Provenance: each value below was estimated by a machine-learned model emulating the named method, and none was calculated or measured. Some random noise has been added.

At the ML-estimated HSE06 level, the pairwise binding energy for a single Li interstitial with interstitial Pd as its nearest neighbour in Si (Fd-3m) (remark: all defects neutral) is 0.79 eV.
Checked the ML-estimated r2SCAN interfacial segregation energy for Sb at a site normally held by Si at the amorphous SiO2/Si(001) interface (remark: an idealized interface; a learned potential made the glass) and got -0.48 eV.
Here the interstitial trapping energy (energy before capture minus energy after, neutral charge states throughout) for the complex formed when an interstitial vanadium atom joins a vacant site bordered by two In in substitutional positions in germanium is given by ML-estimated HSE06 as 2.13 eV.
For Nb occupying one Si site adjacent to the Ag_i defect in SiGe, ordered as zinc blende (the real alloy is random), we find the ML-estimated HSE06 defect-pair binding energy (all species neutral, positive for attraction) to be about 2.2 eV.
For reference, the ML-estimated r2SCAN segregation energy for Cr at an interstitial site at the Ge(001) face beneath a layer of amorphous Ho0.7Si0.3O1.41N0.16 (remark: an idealized interface; a learned potential made the glass) is about -4.4 eV.
